Estimates, from a fitted model

For each compound: ML-estimated melting point [K]; ML-estimated Debye temperature θ_D [K]; ML-estimated highest zone-centre phonon frequency [wavenumbers]; ML-estimated formation energy [eV/atom]
Lu0.98Er0.02: 1869 182 140 -0.12
CsTl2: 680 97.6 120 -0.20
Cd0.35Pb0.65F2: 1014 234 390 -2.35
CsNa9Gd3Br19: 863 159 210 -1.99
RbSrBr3: 966 147 170 -2.32
SiSb5Te2: 786 183 280 -0.11
Na3YAs2F16: 604 253 730 -2.90
LiGaBr4 (lithium tetrabromogallate): 542 154 360 -1.32